TiIrB (space group P-62m), neutral missing Ir atom (v_Ir), Ir-rich | ML-DFT (r2SCAN) | energy of formation: 2.65 eV